Machine-learning estimates, not calculations

* Ibam Ba₂ZnSb₂(010)/R-3m BaTiF₆(10-10) junction: estimated r2SCAN+rVV10 work of separation 0.43 J/m²
* P6/mmm TiB₂(10-11)/I4/m Ba₂CaWO₆(112) junction: estimated r2SCAN+rVV10 (remark: this method failed a lab check: work of separation) work of separation 1.95 J/m²
* Fm-3m La(111)/Pm-3m MgAu(100) junction: estimated r2SCAN+rVV10 work of separation 2.75 J/m²
* Rh(111) on B-terminated NbB₂(0001): estimated r2SCAN+rVV10 (remark: this method has passed no lab check, and failed one on pairs that react) work of separation 5 J/m²
* I4₁/a CaZnF₄(001)/P2₁/m Zn₃Mo₂O₉(001) junction: estimated r2SCAN+rVV10 work of separation 0.91 J/m²
* Cu₃Au(111) on TiAl-terminated Ti₃AlN(001): estimated r2SCAN+rVV10 (remark: this method has passed no lab check, and failed one on pairs that react) work of separation 3.01 J/m²
* Fm-3m LaBi(100)/I4/mcm V₅Si₃(100) junction: estimated r2SCAN+rVV10 work of separation 2.34 J/m²
* Im-3m Cr(100)/Fm-3m NdSb(100) junction: estimated r2SCAN+rVV10 work of separation 1.75 J/m²
* C2/m Sr₂Ru₃O₁₀(100)/Pm-3m TaIr₃(110) junction: estimated r2SCAN+rVV10 work of separation 3.41 J/m²
* Pm-3m YZn(111)/Fd-3m TiW(111) [bcc (111)] junction: estimated r2SCAN+rVV10 work of separation 3.43 J/m²
* Pnma IrGe(001)/Cmcm HfGe₂(001) junction: estimated r2SCAN+rVV10 work of separation 2.36 J/m²
* Pnma LaLuO₃(001)/Ia-3 Mg₃P₂(110) junction: estimated r2SCAN+rVV10 work of separation 1.83 J/m²
* Sr(001) on Ti-ended Ti2AlN(0001) (211 MAX structure): estimated r2SCAN+rVV10 (remark: this method has passed no lab check, and failed one on pairs that react) work of separation 1.84 J/m²
* P6₃22 Ni₃N(0001)/F-43m ZnSe(111)B junction: estimated r2SCAN+rVV10 (remark: this method failed a lab check: work of separation) work of separation 2.07 J/m²
* P6₃/mmc Os(0001)/Pm-3m Pd₃Sn(111) junction: estimated r2SCAN+rVV10 work of separation 3.93 J/m²
* P4₂/mnm MgF₂(100)/Fddd RuGa₂(010) junction: estimated r2SCAN+rVV10 work of separation 0.37 J/m²
* Pm-3m AuZn(100) on P4/mmm NbRu(110): estimated r2SCAN+rVV10 work of separation 3.53 J/m²
* P6₃/mmc La(0001)/I-42d MgGeP₂(110) junction: estimated r2SCAN+rVV10 (remark: this method failed a lab check: work of separation) work of separation 2.41 J/m²
* Fd-3m Si(111) on Fm-3m RbBr(100): estimated r2SCAN+rVV10 work of separation 0.38 J/m²
* P-3m1 PtSe2(0001) on P63/mmc Nb2AlC(0001): estimated r2SCAN+rVV10 work of separation 2.68 J/m²
* Fm-3m CaF2(111) on P-3m1 BaMg2As2(0001): estimated r2SCAN+rVV10 work of separation 0.54 J/m²
* Li(110) on TiO2-terminated SrTiO₃(001): estimated r2SCAN+rVV10 (remark: this method failed a lab check: a work of adhesion's change between two substrates) work of separation 2 J/m²
* P6₃/mmc Ru(0001)/R-3m Cs₂O(0001) junction: estimated r2SCAN+rVV10 (remark: this method failed a lab check: work of separation) work of separation 0.74 J/m²
* P4/nmm HfSiS(001)/Pm-3m BaZrO₃(110) junction: estimated r2SCAN+rVV10 (remark: this method failed a lab check: work of separation) work of separation 0.92 J/m²